Surrogate-model predictions

* polar orthorhombic HfO₂ [Pca2₁, orthorhombic], Crᵢ–Hf_O center: ML-predicted HSE06 binding energy (positive if they attract) (Hf_O(+3) + Cr_i(+1) → Hf_O–Cr_i(+4)) 1.03 eV